# Output of a DFT surrogate

ML-r2SCAN+rVV10 with HSE06 band edges gives orthorhombic PdGe(011) on an orthorhombic RuGa2(001) substrate (remark: this method failed a lab check) a Schottky barrier to the conduction band of 0.78 eV.
ML-r2SCAN+rVV10 with HSE06 band edges gives L12 NbIr3(110) on a monoclinic LuNbO4(110) substrate (remark: this method failed a lab check) a Schottky barrier to the conduction band of 1.42 eV.
ML-r2SCAN+rVV10 with HSE06 band edges predicts that monoclinic Sr2Ru3O10(10-1) on a cubic Rb2Se(110) substrate (remark: this method failed a lab check) has a Schottky barrier to the conduction band of 1.81 eV.
ML-r2SCAN+rVV10 with HSE06 band edges predicts that hexagonal NbN(10-10) on a hexagonal InGaO3(0001) substrate (remark: this method failed a lab check) has a Schottky barrier to the conduction band of 0.09 eV.
ML-r2SCAN+rVV10 with HSE06 band edges predicts that orthorhombic Cr3C2(001) on a tetragonal Sr2TiO4(001) substrate (remark: this method failed a lab check) has a Schottky barrier to the conduction band of 0.00 eV.
ML-r2SCAN+rVV10 with HSE06 band edges predicts that hexagonal PtSb(10-11) on a SrSi2O5(100) [Pnma] substrate (remark: this method failed a lab check) has a Schottky barrier to the conduction band of 3.37 eV.
ML-r2SCAN+rVV10 with HSE06 band edges predicts that L12 NbRh3(110) on a cubic AlSb(110) substrate (remark: this method failed a lab check) has a Schottky barrier to the conduction band of 1.08 eV.
ML-r2SCAN+rVV10 with HSE06 band edges predicts that fcc Au(100) on a tetragonal Sr3Ti2O7(001) substrate (remark: this method failed a lab check) has a Schottky barrier to the conduction band of 1.56 eV.
ML-r2SCAN+rVV10 with HSE06 band edges predicts that R-3m PtCoO2(11-20) on I-42m Cu2CdSnS4(001) (remark: this method failed a lab check) has a Schottky barrier to the conduction band of 0.26 eV.
ML-r2SCAN+rVV10 with HSE06 band edges gives hexagonal Mo2GaC(0001) on a zircon-type NbBO4(110) substrate (remark: this method failed a lab check) a Schottky barrier to the conduction band of 0.57 eV.
ML-r2SCAN+rVV10 with HSE06 band edges gives tetragonal MoSi2(001) on a rhombohedral AlF3(01-12) substrate (remark: this method failed a lab check) a Schottky barrier to the conduction band of 2.66 eV.
ML-r2SCAN+rVV10 with HSE06 band edges gives cubic Ir(100) on a rhombohedral Bi2Te2S(0001) substrate (remark: this method failed a lab check) a Schottky barrier to the conduction band of -0.59 eV.
ML-r2SCAN+rVV10 with HSE06 band edges gives Fm-3m Co2MnAl(110) on Fd-3m C(111) (remark: this method failed a lab check) a Schottky barrier to the conduction band of 4.29 eV.
ML-r2SCAN+rVV10 with HSE06 band edges predicts that cubic LaRh2(100) on a rhombohedral CdCl2(0001) substrate (remark: this method failed a lab check) has a Schottky barrier to the conduction band of 0.32 eV.
ML-r2SCAN+rVV10 with HSE06 band edges predicts that orthorhombic IrGe(001) on a hexagonal InN(10-10) substrate (remark: this method failed a lab check) has a Schottky barrier to the conduction band of -0.69 eV.
ML-r2SCAN+rVV10 with HSE06 band edges gives cubic Fe(110) on a cubic NaBr(100) substrate (remark: this method failed a lab check) a Schottky barrier to the conduction band of 1.59 eV.
ML-r2SCAN+rVV10 with HSE06 band edges gives cubic CoSi(111) on a trigonal Ge2Sb2Te5(0001) substrate (remark: this method failed a lab check) a Schottky barrier to the conduction band of 0.11 eV.
ML-r2SCAN+rVV10 with HSE06 band edges predicts that orthorhombic PdSi(011) on a trigonal La2O3(0001) substrate (remark: this method failed a lab check) has a Schottky barrier to the conduction band of 1.72 eV.
ML-r2SCAN+rVV10 with HSE06 band edges gives orthorhombic MoP2(010) on a cubic GaN(110) substrate (remark: this method failed a lab check) a Schottky barrier to the conduction band of 0.60 eV.
ML-r2SCAN+rVV10 with HSE06 band edges gives cubic RuAl(100) on a cubic KBr(100) substrate, coincidence cell 2 (remark: this method failed a lab check) a Schottky barrier to the conduction band of 1.34 eV.
ML-r2SCAN+rVV10 with HSE06 band edges predicts that Fm-3m NbN(100) on I-42d MgSiAs2(101) (remark: this method failed a lab check) has a Schottky barrier to the conduction band of 0.86 eV.
ML-r2SCAN+rVV10 with HSE06 band edges gives P6/mmm ZrB2(11-20) on R-3c LaAlO3(10-11), fit 3 (remark: this method failed a lab check) a Schottky barrier to the conduction band of 1.32 eV.
ML-r2SCAN+rVV10 with HSE06 band edges gives hexagonal Mg(0001) on a perovskite CaSnO3(001) substrate (remark: this method failed a lab check) a Schottky barrier to the conduction band of -0.05 eV.
ML-r2SCAN+rVV10 with HSE06 band edges gives rutile RuO2(110) on a trigonal Ge2As2Te5(0001) substrate (remark: this method failed a lab check) a Schottky barrier to the conduction band of 0.29 eV.